Surrogate-model predictions for possibly hypothetical materials

K2UO4 (space group I4/mmm), (105) surface, from the bulk band edges by ML-HSE06 -> IP 5.7 eV
melt-quenched amorphous germanium-tellurium-selenium (9 at.% Ge, 19 at.% Te and 72 at.% Se) by ML-r²SCAN+rVV10 (remark: a learned potential made the glass) -> E_form 0.0 eV atom⁻¹
Pd7Te2 (space group P21/c), neutral Pd vacancy, Pd-rich by ML-r2SCAN -> formation enthalpy 0.2 eV
K3SbO4 (space group Pnma) by ML-r²SCAN+rVV10 (remark: without LO-TO splitting) -> maximum zone-center phonon frequency (no LO-TO splitting) 751 cm⁻¹